Estimates for ideal, clean interfaces

When TmIn<sub>3</sub>(100) on a RuAs<sub>2</sub>(101) substrate is calculated with ML-r2SCAN+rVV10 (remark: this method failed a lab check: work of separation), the work of separation is 2.47 J/m².